Estimated by a model fitted to DFT

Q: What does ML-predicted HSE06 hybrid DFT give for a complex of W on the In site and Ca on the In site in IGZO (InGaZnO4) in P2/m, #10 (ordered alloy phase)?
A: The association energy (p-type limit, E_F = E_v, positive = bound) is 0.64 eV.

Q: What does estimated HSE06 hybrid DFT give for a complex of a missing O atom and As on the O site in hafnia (HfO2) in Pca21, #29 (remark: shallow levels aren't counted)?
A: The (+1/0) donor level above the valence band is 4.29 eV.

Q: What does estimated HSE06 hybrid DFT give for Ga on Cu's site next to Na on Cu's site in Cu2O in Pn-3m (remark: shallow levels aren't counted)?
A: The (+1/0) donor level above the valence band is 1.33 eV.

Q: What does surrogate HSE06 hybrid DFT give for C on La's site next to Mg on La's site in hexagonal La2O3 in P-3m1?
A: The association energy (C_{La}⁺¹ + Mg_{La}⁻¹ ⇌ (C_{La}–Mg_{La})⁰, positive = bound) is 0.58 eV.

Task: estimate the ML-HSE06 hybrid DFT result for a complex of a F interstitial and a Co interstitial in α-tin monoxide.
Answer: association energy (Co_{i}⁺² + F_{i}⁻¹ ⇌ (Co_{i}–F_{i})⁺¹, positive = bound) 0.75 eV

Task: estimate the surrogate r2SCAN meta-GGA result for interstitial Cd diffusion in β-gallium(III) oxide in C2/m, #12 (+2 charge state).
Answer: migration barrier 0.58 eV

Q: What does estimated r2SCAN meta-GGA give for interstitial Ge diffusion in anatase titanium dioxide in I41/amd, #141 (+2 charge state)?
A: The migration barrier is 0.99 eV.

Q: What does surrogate HSE06 hybrid DFT give for a complex of a vanadium interstitial and Te on the O site in α-aluminum oxide?
A: The association energy (neutral defects, positive = bound) is 0.7 eV.

Q: What does ML-HSE06 hybrid DFT give for a complex of a Cu interstitial and a missing Ga atom in gallium nitride (GaN)?
A: The association energy (E_F = E_v + E_g/2, positive = bound) is 3.71 eV.

Task: estimate the estimated HSE06 hybrid DFT result for a complex of a Li interstitial and substitutional Cu in silicon (Si) (remark: shallow levels aren't counted).
Answer: donor ionization energy (+1/0) 1.03 eV

Task: estimate the ML-HSE06 hybrid DFT result for a complex of Cl on the C site and Cl on the C site in 4H-silicon carbide (remark: shallow levels aren't counted).
Answer: (0/-1) acceptor level below the conduction band 0.09 eV

Q: What does surrogate r2SCAN meta-GGA give for interstitial Au diffusion in orthorhombic yttrium fluoride in Pnma, #62 (-1 charge state)?
A: The migration barrier is 0.92 eV.

Task: estimate the ML-predicted HSE06 hybrid DFT result for a complex of Mg on the Sr site and B on the Sr site in tetragonal STO (remark: shallow levels aren't counted).
Answer: (+1/-1) transition level above the valence band 3.19 eV

Q: What does ML-predicted HSE06 hybrid DFT give for Zn on C's site next to a vacancy of C in C in Fd-3m (remark: shallow levels aren't counted)?
A: The (+1/0) donor level above the valence band is 0.38 eV.

Q: What does estimated HSE06 hybrid DFT give for a complex of Mn on the Zr site and Ga on the O site in ordered Hf0.5Zr0.5O2 in Pc, #7 (ordered alloy phase) (remark: shallow levels aren't counted)?
A: The (-5/-6) transition level above the valence band is 5.23 eV.

Q: What does ML-HSE06 hybrid DFT give for a complex of Ti on the W site and Nb on the W site in 2H-tungsten diselenide in P63/mmc, #194?
A: The association energy (Nb_{W}⁻¹ + Ti_{W}⁰ ⇌ (Nb_{W}–Ti_{W})⁻¹, positive = bound) is -0.07 eV.

Q: What does surrogate HSE06 hybrid DFT give for a complex of a Be interstitial and C on the Si site in α-quartz silica?
A: The association energy (C_{Si}⁰ + Be_{i}⁰ ⇌ (C_{Si}–Be_{i})⁰, positive = bound) is 2.16 eV.

Task: estimate the ML-HSE06 hybrid DFT result for a complex of a Mn interstitial and As on the Zr site in monoclinic zirconium dioxide (remark: shallow levels aren't counted).
Answer: (+4/+3) transition level above the valence band 1.76 eV

Task: estimate the ML-predicted HSE06 hybrid DFT result for a complex of a Cu interstitial and a Cr interstitial in zinc-blende Si0.5Ge0.5 (ordered alloy phase).
Answer: association energy (neutral defects, positive = bound) 0.87 eV

Q: What does ML-estimated HSE06 hybrid DFT give for a complex of a Cr interstitial and S on the N site in aluminum nitride (AlN) (remark: shallow levels aren't counted)?
A: The (+4/+3) transition level above the valence band is 0.13 eV.

Q: What does ML-r2SCAN meta-GGA give for diffusion of the Ga_{Si}-v_{Si} complex in fluorite-type nickel disilicide in Fm-3m, #225?
A: The migration barrier is 1.72 eV.

Task: estimate the ML-estimated HSE06 hybrid DFT result for Al on Ga's site next to Si on As's site in CuAu-I ordered InGaAs2 in P-4m2 (an ordered alloy).
Answer: association energy (neutral defects, positive = bound) -0.06 eV

Q: What does ML-HSE06 hybrid DFT give for interstitial Hf diffusion in rhombohedral lithium tantalate in R3c, #161 (+4 charge state)?
A: The migration barrier is 3.34 eV.

Task: estimate the ML-predicted r2SCAN meta-GGA result for interstitial Hf diffusion in germanium (Ge) (+2 charge state).
Answer: migration barrier 1.53 eV